Values estimated by a neural network (not simulated directly)

With ML-r2SCAN+rVV10, we obtain for glassy In0.78Ga0.16Ge0.06O1.53 (remark: a learned potential made the glass) a density of 6.53 g/cm³.
Calculations on melt-quenched amorphous B3Co5Fe83Si9 with ML-r2SCAN (remark: a learned potential made the glass) yield a density of 7.36 g/cm³.